Compound  Symmetry  Method  in-plane (ab) electron effective mass [m0]
Na₃Tl₃TiO₈  R3̄m, #166  ML-DFT-r2SCAN  0.34